Estimated by a model fitted to DFT

ML-estimated hybrid DFT (HSE06) run on monoclinic ZrO2 [P21/c], As on O's site next to Ge on Zr's site finished: association energy (isolated defects minus complex) for Fermi level at the host's own trapped hole's level = 1.06 eV
ML-hybrid DFT (HSE06) run on beta-Si3N4 [P63/m], S on N's site next to interstitial O finished: association energy (isolated defects minus complex) for (S_N-Oᵢ)³⁻ from S_N⁻ + Oᵢ²⁻ = 0.11 eV
surrogate hybrid DFT (HSE06) run on zinc-blende ZnSe [#216], pair made of Zn-site Na and Zn-site In (NaZn–InZn) finished: association energy (isolated defects minus complex) for neutral defects = 2.81 eV
estimated hybrid DFT (HSE06) run on zircon-type hafnium orthosilicate, pair made of Si-site Zn and Hf-site Y (ZnSi–YHf) finished: association energy (isolated defects minus complex) for neutral defects = 0.79 eV
estimated hybrid DFT (HSE06) run on wurtzite aluminum nitride, pair made of Al-site P and Al-site Li (PAl–LiAl) finished: association energy (isolated defects minus complex) for n-type limit, E_F = E_c = -0.79 eV
ML-hybrid DFT (HSE06) run on zinc-blende GaSb [F-43m], Ge on Ga's site next to interstitial Sb finished: association energy (isolated defects minus complex) for neutral defects = 0.66 eV
ML-predicted hybrid DFT (HSE06) run on β-gallia, pair made of the Ga self-interstitial and Ga-site Sc (Gaᵢ–Sc_Ga) finished: association energy (isolated defects minus complex) for (Sc_Ga-Gaᵢ)³⁺ from Sc_Ga⁰ + Gaᵢ³⁺ = 0.37 eV
surrogate hybrid DFT (HSE06) run on wurtzite zinc(II) oxide, pair made of Li in an interstitial position and Zn-site Fe (Liᵢ–Fe_Zn) finished: association energy (isolated defects minus complex) for E_F = E_v + E_g/2 = -0.43 eV
ML-predicted hybrid DFT (HSE06) run on zinc-blende gallium(III) phosphide, pair made of P-site O and Ga-site La (OP–LaGa) finished: association energy (isolated defects minus complex) for n-type limit, E_F = E_c = 1.25 eV
estimated hybrid DFT (HSE06) run on zinc-blende cadmium telluride, pair made of Cd-site C and Cd-site Ba (CCd–BaCd) finished: association energy (isolated defects minus complex) for E_F = E_v + E_g/2 = 0.47 eV
estimated hybrid DFT (HSE06) run on diamond (carbon), pair made of a N substitutional and a Bi substitutional (NC–BiC) finished: association energy (isolated defects minus complex) for (Bi_C-N_C)⁰ from Bi_C⁰ + N_C⁰ = 3.43 eV
estimated hybrid DFT (HSE06) run on polar orthorhombic hafnium dioxide [#29], pair made of Hf-site W and O-site As (WHf–AsO) finished: association energy (isolated defects minus complex) for (As_O-W_Hf)⁴⁻ from As_O⁻ + W_Hf³⁻ = 0.54 eV
ML-estimated hybrid DFT (HSE06) run on hexagonal La2O3 [P-3m1], Be on La's site next to interstitial Na finished: association energy (isolated defects minus complex) for (Be_La-Naᵢ)⁰ from Be_La⁻ + Naᵢ⁺ = 0.82 eV
ML-estimated hybrid DFT (HSE06) run on rutile GeO2 [P42/mnm], La on Ge's site next to Si on O's site finished: association energy (isolated defects minus complex) for (La_Ge-Si_O)⁵⁺ from La_Ge⁻ + Si_O⁶⁺ = 4.09 eV
ML-predicted hybrid DFT (HSE06) run on boron nitride [#216], pair made of N-site O and B-site As (ON–AsB) finished: association energy (isolated defects minus complex) for (As_B-O_N)⁻ from As_B⁰ + O_N⁻ = 3.6 eV
surrogate hybrid DFT (HSE06) run on zinc-blende SiGe [#216], pair made of O in an interstitial position and Si-site Pt (Oᵢ–Pt_Si), an ordered alloy finished: association energy (isolated defects minus complex) for (Pt_Si-Oᵢ)⁺ from Pt_Si⁺ + Oᵢ⁰ = 0.26 eV
estimated hybrid DFT (HSE06) run on zinc-blende indium(III) phosphide [#216], pair made of P-site O and In-site C (OP–CIn) finished: association energy (isolated defects minus complex) for neutral defects = 1.63 eV
estimated hybrid DFT (HSE06) run on zinc-blende gallium(III) arsenide [#216], pair made of Ga-site Sr and As-site O (SrGa–OAs) finished: association energy (isolated defects minus complex) for (O_As-Sr_Ga)²⁻ from O_As⁻ + Sr_Ga⁻ = 1.14 eV
estimated hybrid DFT (HSE06) run on CuAu-I ordered GaInAs₂, pair made of As-site Cl and In-site Ca (ClAs–CaIn), an ordered alloy finished: association energy (isolated defects minus complex) for (Ca_In-Cl_As)⁺ from Ca_In⁻ + Cl_As²⁺ = 1.09 eV
ML-estimated hybrid DFT (HSE06) run on InGaZnO4 [P2/m], Li on In's site next to Na on Ga's site, an ordered alloy finished: association energy (isolated defects minus complex) for E_F = E_v + E_g/2 = -0.42 eV
ML-predicted hybrid DFT (HSE06) run on rutile SnO2 [P42/mnm], K on Sn's site next to Sc on Sn's site finished: association energy (isolated defects minus complex) for n-type limit, E_F = E_c = -1.07 eV
ML-predicted hybrid DFT (HSE06) run on 2H-tungsten diselenide, pair made of W-site Lu and W-site Ag (LuW–AgW) finished: association energy (isolated defects minus complex) for neutral defects = 1.04 eV
ML-estimated hybrid DFT (HSE06) run on zirconium orthosilicate [#141], pair made of Si-site Nb and Si-site Mg (NbSi–MgSi) finished: association energy (isolated defects minus complex) for neutral defects = 3.81 eV
surrogate hybrid DFT (HSE06) run on α-quartz silicon dioxide [#154], pair made of a missing O atom and Si-site Be (VO–BeSi) finished: association energy (isolated defects minus complex) for (Be_Si-v_O)⁰ from Be_Si⁰ + v_O⁰ = 5.35 eV
ML-hybrid DFT (HSE06) run on 4H-silicon carbide, pair made of Si-site Ga and C-site Ba (GaSi–BaC) finished: association energy (isolated defects minus complex) for p-type limit, E_F = E_v = 1.52 eV
ML-estimated hybrid DFT (HSE06) run on c-silicon, pair made of a Na substitutional and a Ga substitutional (NaSi–GaSi) finished: association energy (isolated defects minus complex) for (Ga_Si-Na_Si)⁰ from Ga_Si⁻ + Na_Si⁺ = 1.16 eV
surrogate hybrid DFT (HSE06) run on c-indium sesquioxide, pair made of a missing In atom and In-site La (VIn–LaIn) finished: association energy (isolated defects minus complex) for (La_In-v_In)⁺ from La_In⁰ + v_In⁺ = 1 eV
ML-predicted hybrid DFT (HSE06) run on HZO [#7], pair made of Hf-site Sr and Hf-site B (SrHf–BHf), an ordered alloy finished: association energy (isolated defects minus complex) for neutral defects = 1.8 eV
ML-predicted hybrid DFT (HSE06) run on wurtzite beryllia, pair made of H in an interstitial position and O-site As (Hᵢ–As_O) finished: association energy (isolated defects minus complex) for neutral defects = 5.17 eV
ML-hybrid DFT (HSE06) run on α-aluminium oxide [#167], pair made of O-site Se and Al-site Ag (SeO–AgAl) finished: association energy (isolated defects minus complex) for p-type limit, E_F = E_v = 2.46 eV
ML-hybrid DFT (HSE06) run on anatase titania, pair made of Ti-site Be and O-site As (BeTi–AsO) finished: association energy (isolated defects minus complex) for (As_O-Be_Ti)³⁻ from As_O⁻ + Be_Ti²⁻ = 0.48 eV
ML-estimated hybrid DFT (HSE06) run on wurtzite gallium(III) nitride [#186], pair made of Ga-site Hf and Ga-site Fe (HfGa–FeGa) finished: association energy (isolated defects minus complex) for p-type limit, E_F = E_v = 0.09 eV